Machine-learning estimates, not calculations

Calculations on Pm-3m SrMg(110) on I41/amd Sn(110) with ML-r2SCAN+rVV10 yield a work of separation (WoS) of 1.6 J/m2. With ML-r2SCAN+rVV10, we obtain for monoclinic Pd₅B₂(100) on orthorhombic indium monosulfide (010) (remark: this method failed a lab check: work of separation) a work of separation (WoS) of 1.7 J/m2. Calculations on Pm-3m YMg(100) on I4/mmm Mn3Ga(001) with ML-r2SCAN+rVV10 yield a work of separation (WoS) of 2.74 J/m2. Calculations on α-V₂C(110) on tetragonal FeNi(101) with ML-r2SCAN+rVV10 yield a work of separation (WoS) of 4.16 J/m2. Calculations on tetragonal trinickel phosphide (100) on rutile ruthenium dioxide (110) with ML-r2SCAN+rVV10 yield a work of separation (WoS) of 2.38 J/m2. Calculations on orthorhombic nickel germanide (001) on monoclinic niobium triselenide (101̄) with ML-r2SCAN+rVV10 yield a work of separation (WoS) of 0.77 J/m2. With ML-r2SCAN+rVV10, we obtain for cubic hafnium oxide (110) on rhombohedral cesium germanium iodide (112̄0) a work of separation (WoS) of 0.35 J/m2. Calculations on tetragonal chromium dioxide (110) on AlB2-type ThNi₂(0001) with ML-r2SCAN+rVV10 yield a work of separation (WoS) of 3.81 J/m2. Calculations on Heusler Co₂MnSn(110) on tetragonal germanium dioxide (100) with ML-r2SCAN+rVV10 (remark: this method failed a lab check: work of separation) yield a work of separation (WoS) of 1.47 J/m2. With ML-r2SCAN+rVV10, we obtain for Cmcm CrB(021) on Fm-3m KH(110) (remark: this method failed a lab check: work of separation) a work of separation (WoS) of 1.12 J/m2. With ML-r2SCAN+rVV10, we obtain for CrB-type tantalum monoboride (111) on chalcopyrite silver gallium telluride (110) (remark: this method failed a lab check: work of separation) a work of separation (WoS) of 1.73 J/m2. With ML-r2SCAN+rVV10, we obtain for C15 YRh₂(111) on bcc molybdenum(111) a work of separation (WoS) of 3.73 J/m2.